Values estimated by a neural network for known or invented materials (not calculations).

## Mg2InSi4(110) (space group #139)
ML-DFT (r2SCAN) results
work function φ: 4.01 eV